BaPtAuIn (#160) by ML-r²SCAN → cohesive energy Ec including the spin-orbit interaction 3.96 eV atom⁻¹
WCu5 (#189) by ML-r²SCAN → cohesive energy Ec including the spin-orbit interaction 4.29 eV atom⁻¹
ScAgMnTe3 (#11) by ML-r2SCAN+rVV10 → cohesive energy Ec including the spin-orbit interaction 3.68 eV atom⁻¹
KTl2Sc3F12 (#166) by ML-r²SCAN → cohesive energy Ec including the spin-orbit interaction 5.07 eV atom⁻¹
Sr4YGa3 (#140) by ML-r²SCAN → cohesive energy Ec including the spin-orbit interaction 2.82 eV atom⁻¹
La2Hf2Pd14PtBr (P3m1) by ML-r²SCAN → cohesive energy Ec including the spin-orbit interaction 4.94 eV atom⁻¹
Fe3PtIr3 (#176) by ML-r²SCAN → cohesive energy Ec including the spin-orbit interaction 5.62 eV atom⁻¹
Y3Pt2Bi3 (#189) by ML-r²SCAN → cohesive energy Ec including the spin-orbit interaction 4.48 eV atom⁻¹
Sr5Sn2 (#15) by ML-r²SCAN → cohesive energy Ec including the spin-orbit interaction 2.72 eV atom⁻¹
Y4Zr18In8Bi6Sb3 (#71) by ML-r²SCAN → cohesive energy Ec including the spin-orbit interaction 4.50 eV atom⁻¹
Sr3ZnAg2Sn3Rh (Cmcm) by ML-r²SCAN → cohesive energy Ec including the spin-orbit interaction 3.21 eV atom⁻¹
AgMg2InS4 (I-42m) by ML-r2SCAN+rVV10 → cohesive energy Ec including the spin-orbit interaction 3.80 eV atom⁻¹
Sr2Ca6PtMg (#225) by ML-r²SCAN → cohesive energy Ec including the spin-orbit interaction 2.58 eV atom⁻¹
CaSnBi2 (#123) by ML-r2SCAN+rVV10 → cohesive energy Ec including the spin-orbit interaction 2.79 eV atom⁻¹
Ba3HfAs2W (#129) by ML-r²SCAN → cohesive energy Ec including the spin-orbit interaction 4.37 eV atom⁻¹
Cs2MnSe2 (#72) by ML-r2SCAN+rVV10 → cohesive energy Ec including the spin-orbit interaction 3.34 eV atom⁻¹
Mn2PtCu (#119) by ML-r²SCAN → cohesive energy Ec including the spin-orbit interaction 4.30 eV atom⁻¹
KSr2ReO6 (#1) by ML-r²SCAN → cohesive energy Ec including the spin-orbit interaction 5.34 eV atom⁻¹
Nb9Al3Fe16Ni8 (#115) by ML-r²SCAN → cohesive energy Ec including the spin-orbit interaction 5.08 eV atom⁻¹
Li2CdSb(SH)S3 (P-1) by ML-r2SCAN+rVV10 → cohesive energy Ec including the spin-orbit interaction 3.19 eV atom⁻¹
Hf5Zr5Br5Cl5O4 (#12) by ML-r²SCAN → cohesive energy Ec including the spin-orbit interaction 5.51 eV atom⁻¹
Li2SiTe3 (#9) by ML-r2SCAN+rVV10 → cohesive energy Ec including the spin-orbit interaction 3.05 eV atom⁻¹
MnNiP2 (#31) by ML-r²SCAN → cohesive energy Ec including the spin-orbit interaction 4.14 eV atom⁻¹
Ru4I3Br6Cl3 (#6) by ML-r2SCAN+rVV10 → cohesive energy Ec including the spin-orbit interaction 3.07 eV atom⁻¹
La6Hf9Au2O16 (#5) by ML-r²SCAN → cohesive energy Ec including the spin-orbit interaction 6.95 eV atom⁻¹
BaSrPb2 (#26) by ML-r²SCAN → cohesive energy Ec including the spin-orbit interaction 2.78 eV atom⁻¹
Ca2BrCl3 (#12) by ML-r2SCAN+rVV10 → cohesive energy Ec including the spin-orbit interaction 4.24 eV atom⁻¹
Na6CaMg3F14 (#162) by ML-r2SCAN+rVV10 → cohesive energy Ec including the spin-orbit interaction 4.61 eV atom⁻¹
Ga2SiTe5 (#44) by ML-r2SCAN+rVV10 → cohesive energy Ec including the spin-orbit interaction 2.97 eV atom⁻¹
Au8Zn2Si (#71) by ML-r²SCAN → cohesive energy Ec including the spin-orbit interaction 3.36 eV atom⁻¹
Fe3SbIr2O12 (#136) by ML-r²SCAN → cohesive energy Ec including the spin-orbit interaction 4.86 eV atom⁻¹
Mo5Mn4Ni (#123) by ML-r²SCAN → cohesive energy Ec including the spin-orbit interaction 4.45 eV atom⁻¹